Compound; Space group; System; Method; Remark; Result
Ta2SrLiO6F; Imma; -; ML-r2SCAN; -; m_e*[001] 1.56 m_0
bismuth nickel oxide (Bi2NiO4); Cmce; -; ML-r2SCAN; -; T_MFA 217 K
calcium rhodium tin germanide (CaRh6Sn3Ge); P-6m2; -; ML-r2SCAN; -; single-crystal elastic constant C13 130 GPa
Cu4Te3; Pmmn; -; ML-r2SCAN; -; cohesive energy 3.23 eV atom⁻¹
C4H6CdN8S2; P2_1/c; -; ML-r2SCAN+SOC; -; SOC-corrected r2SCAN band gap 3.54 eV
In2GeWO7; Cm; -; ML-r2SCAN; -; ω_max 864 cm^-1
lanthanum zirconium oxide pyrochlore; -; substitutional Dy impurity at the La site; ML-DD-RSH-CAM; "further charges may be stable; 4f levels left out"; E_CBM - E(0/-) 0.88 eV
magnesium zirconium nitride (MgZr6N); P-1; -; ML-r2SCAN; -; ratio of absorption cross-section to particle volume for a small sphere suspended in water at wavelengths of 700 to 1350 nm 4.87 μm²/μm³